Machine-learning estimates, not calculations

## 4H-silicon carbide (P63mc), pair made of a substitutional P impurity at the Si site and a vacant C site (PSi–VC)
surrogate HSE06 hybrid DFT results
pair binding energy (P_Si^• + Vac_C′′ → (P_Si-Vac_C)′, isolated defects minus complex): 2.44 eV

## monoclinic hafnium oxide, pair made of a substitutional Ca impurity at the Hf site and K in an interstitial position (Ca_Hf–K_i)
surrogate HSE06 hybrid DFT results
pair binding energy (Ca_Hf′′ + K_i^• → (Ca_Hf-K_i)′, isolated defects minus complex): 0.82 eV